Estimates, from a fitted model

For each compound: ML-estimated band gap [electron volts]; ML-estimated bulk modulus K [GPa]; ML-estimated formation enthalpy [eV/at.]; ML-estimated Debye temperature θ_D [K]; ML-estimated thermal conductivity [W/(m K)]
FeGa2.73Al0.27 | 0.39 100 -0.21 400 6.1
Cs6CdS4 | 2.99 18 -1.25 130 0.57
Sn2NaCu3S5 | 1.37 48 -0.55 260 0.82
Br7Cl3SeSr3 | 2.95 21 -1.73 160 0.465
Er0.1Fe0.9O | 1.09 160 -1.71 440 3.06
Cu1.9Ag0.1ZnSnSe4 (I-4, No. 82) | 0.99 59 -0.49 240 2.83
Ga2.97In0.03SbP2 | 1.65 76 -0.39 360 11.3
Zn3Sb0.06As1.94 | 0.92 64 -0.25 270 2.48